Surrogate-model predictions for real and hypothetical materials (not simulated directly)

| Crystal | Functional | Remark | DC dielectric constant |
|---|---|---|---|
| non-crystalline Ge16H10Te74 | ML-r2SCAN | a learned potential made the glass | 27 |